Compound & Theory & Remark & n-SBH [eV] \\
\hline
orthorhombic ScGe2(010)/tetragonal AlInAs2(001) [zincblende (100)] contact & ML-r²SCAN+rVV10 with HSE06 band edges & this method failed a lab check & 0.57 \\
hexagonal NiAs(10-10)/orthorhombic RuGa2(111) contact & ML-r²SCAN+rVV10 with HSE06 band edges & this method failed a lab check & 0.89 \\